Q: What does ML-r²SCAN give for tetragonal In₃MnSb₂ (#129)?
A: The magnetic polarization J is 0.01 T.

Task: estimate the ML-r²SCAN result for monoclinic FeMg (#12).
Answer: magnetic polarization J 0.93 T

Q: What does ML-HSE06 give for orthorhombic LiCo₂O₄ (#74)?
A: The magnetic polarization J is 0.03 T.

Task: estimate the ML-r²SCAN result for orthorhombic Co₃Cu (#65).
Answer: magnetic polarization J 1.48 T